{"compound": "interface of β-Al0.75In0.5Ga0.75O3 with β-AlGaO3 on a (010) β-Al1.25In0.25Ga0.5O3 substrate", "method": "an ML model of a dielectric-dependent hybrid + spin-orbit coupling", "remark": "this method failed a lab check", "hole barrier from the first layer into the second [eV]": 0.10}
{"compound": "interface of β-Al1.5Ga0.5O3 with β-Al1.25Ga0.75O3 on a (−201) β-Ga2O3 substrate", "method": "an ML model of a dielectric-dependent hybrid + spin-orbit coupling", "remark": "this method failed a lab check", "hole barrier from the first layer into the second [eV]": -0.09}
{"compound": "interface of β-In0.25Ga1.75O3 with β-Al0.75In0.5Ga0.75O3 on a (−201) β-Ga2O3 substrate", "method": "an ML model of a dielectric-dependent hybrid + spin-orbit coupling", "remark": "this method failed a lab check", "hole barrier from the first layer into the second [eV]": -0.16}
{"compound": "interface of AgNbO3 with AgTa0.5Nb0.5O3 on a (001) GdScO3 substrate", "method": "an ML model of a dielectric-dependent hybrid + spin-orbit coupling", "remark": "this method failed a lab check", "hole barrier from the first layer into the second [eV]": 0.13}
{"compound": "CaZrO3/KTaO3 on GdScO3(001)", "method": "an ML model of a dielectric-dependent hybrid + spin-orbit coupling", "remark": "this method failed a lab check", "hole barrier from the first layer into the second [eV]": -0.21}
{"compound": "interface of β-Al0.75In0.25GaO3 with β-Al1.25Ga0.75O3 on a (001) β-Ga2O3 substrate", "method": "an ML model of a dielectric-dependent hybrid + spin-orbit coupling", "remark": "this method failed a lab check", "hole barrier from the first layer into the second [eV]": 0.16}
{"compound": "interface of LaAl0.75Sc0.25O3 with BaSnO3 on a (001) KTaO3 substrate", "method": "an ML model of a dielectric-dependent hybrid + spin-orbit coupling", "remark": "this method failed a lab check", "hole barrier from the first layer into the second [eV]": 0.64}
{"compound": "interface of CaHfO3 with LaAl0.5Y0.5O3 on a (001) SrSnO3 substrate", "method": "an ML model of a dielectric-dependent hybrid + spin-orbit coupling", "remark": "this method failed a lab check", "hole barrier from the first layer into the second [eV]": -0.42}
{"compound": "interface of β-Al0.25In0.25Ga1.5O3 with β-Al1.5Ga0.5O3 on a (010) β-AlIn0.25Ga0.75O3 substrate", "method": "an ML model of a dielectric-dependent hybrid + spin-orbit coupling", "remark": "this method failed a lab check", "hole barrier from the first layer into the second [eV]": 0.16}
{"compound": "interface of β-AlIn0.5Ga0.5O3 with β-Al0.75Ga1.25O3 on a (010) β-Al0.5In0.25Ga1.25O3 substrate", "method": "an ML model of a dielectric-dependent hybrid + spin-orbit coupling", "remark": "this method failed a lab check", "hole barrier from the first layer into the second [eV]": -0.08}
{"compound": "interface of PbTiO3 with La0.5Y0.5ScO3 on a (001) SrTiO3 substrate", "method": "an ML model of a dielectric-dependent hybrid + spin-orbit coupling", "remark": "this method failed a lab check", "hole barrier from the first layer into the second [eV]": 1.10}
{"compound": "interface of KNbO3 with SrHf0.5Ti0.5O3 on a (001) GdScO3 substrate", "method": "an ML model of a dielectric-dependent hybrid + spin-orbit coupling", "remark": "this method failed a lab check", "hole barrier from the first layer into the second [eV]": 0.21}
{"compound": "PbHf0.75Sn0.25O3/BiYO3 on PrScO3(001)", "method": "an ML model of a dielectric-dependent hybrid + spin-orbit coupling", "remark": "this method failed a lab check", "hole barrier from the first layer into the second [eV]": -0.47}
{"compound": "interface of PbZr0.5Ti0.5O3 with PbSnO3 on a (001) K0.5Na0.5Ta0.75Nb0.25O3 substrate", "method": "an ML model of a dielectric-dependent hybrid + spin-orbit coupling", "remark": "this method failed a lab check", "hole barrier from the first layer into the second [eV]": 0.48}
{"compound": "interface of β-Al0.5Ga1.5O3 with β-Al1.5In0.5O3 on a (−201) β-Al2O3 substrate", "method": "an ML model of a dielectric-dependent hybrid + spin-orbit coupling", "remark": "this method failed a lab check", "hole barrier from the first layer into the second [eV]": -0.07}
{"compound": "interface of Ca0.5Pb0.5HfO3 with KTa0.75Sb0.25O3 on a (001) LaInO3 substrate", "method": "an ML model of a dielectric-dependent hybrid + spin-orbit coupling", "remark": "this method failed a lab check", "hole barrier from the first layer into the second [eV]": 1.03}